Formula & Theory & Remark & CBO (second layer − the first layer) [eV] \\
\hline
interface of MgSe$_{0.1875}$S$_{0.8125}$ with Sn$_{0.03125}$Si$_{0.96875}$, strained to InAs (001) & ML-HSE06 + spin-orbit coupling & this method failed a lab check & -1.12 \\
interface of In$_{0.125}$Al$_{0.25}$Ga$_{0.625}$N with Ga$_{0.3125}$Al$_{0.6875}$N, strained to AlN (10$\bar{1}$0) & ML-HSE06 + spin-orbit coupling & this method failed a lab check & 0.93 \\
interface of AlSb$_{0.4375}$As$_{0.5625}$ with Ga$_{0.875}$In$_{0.125}$As, strained to AlAs (110) & ML-HSE06 + spin-orbit coupling & this method failed a lab check & 0.01 \\
interface of Mg$_{0.9375}$Hg$_{0.0625}$Se with In$_{0.8125}$Ga$_{0.1875}$As$_{0.625}$P$_{0.375}$, strained to GaSb (001) & ML-HSE06 + spin-orbit coupling & this method failed a lab check & -0.92 \\
interface of Ge$_{0.28125}$Si$_{0.71875}$ with Sn$_{0.125}$Ge$_{0.875}$, strained to AlP (001) & ML-HSE06 + spin-orbit coupling & this method failed a lab check & 0.02 \\
Al0.1875Ga0.8125N/In0.1875Al0.8125N on AlN(0001) & ML-HSE06 + spin-orbit coupling & this method failed a lab check & -0.01 \\
interface of GaSb$_{0.6875}$As$_{0.3125}$ with InP$_{0.1875}$As$_{0.8125}$, strained to InAs$_{0.9375}$P$_{0.0625}$ (110) & ML-HSE06 + spin-orbit coupling & this method failed a lab check & -0.43 \\
interface of Si$_{0.65625}$Ge$_{0.3125}$Sn$_{0.03125}$ with Ge, strained to Si$_{0.625}$Ge$_{0.375}$ (001) & ML-HSE06 + spin-orbit coupling & this method failed a lab check & 0.31 \\